Surrogate-model predictions

| Compound | Symmetry | Case | Method | Remark | Result |
|---|---|---|---|---|---|
| HfO2 | Pca21 | 1NN complex of In at a site normally held by Hf with Y occupying one Hf site | surrogate HSE06 | shallow levels aren't counted | location of ε(+1/0) above the valence band edge 0.46 eV |
| baddeleyite (ZrO2) | - | nearest-neighbour configuration of Ba on the Zr sublattice and F occupying one O site | estimated HSE06 | - | neutral-state association energy 4.1 eV |
| crystalline InGaZnO4, with Ga and Zn ordered in rows | - | complex of Li in place of one Ga atom and P substituting for In | ML-predicted HSE06 | shallow levels aren't counted | ε(+2/+1) referenced to the valence band edge 0.31 eV |
| bixbyite Sc2O3 | - | Cl_i interstitial beside As substituting for O | ML-estimated HSE06 | shallow levels aren't counted | transition level for +6/+4 relative to the VBM 1.01 eV |
| antiferrodistortive SrTiO3 | - | nearest-neighbor pair of Li replacing a Ti atom and a Ge_Ti substitution | ML-predicted HSE06 | - | binding energy for E_F pinned at the conduction band's bottom -0.06 eV |
| Si-I | - | Zn_Si-Na_i pair | estimated HSE06 | shallow levels aren't counted | 0/-1 level below the conduction band minimum 0.88 eV |
| LiTaO3 | - | As on the O site paired with a O vacancy in the +1 charge state, rhombohedral | ML-estimated HSE06 | - | migration barrier 2.55 eV |
| Hf0.5Zr0.5O2 in hafnia's polar orthorhombic form, with Hf and Zr in alternate (001) planes | - | complex of Mg on the Zr site and a W atom occupying a Hf site | surrogate HSE06 | shallow levels aren't counted | ε(+3/+2) − E_V 0.45 eV |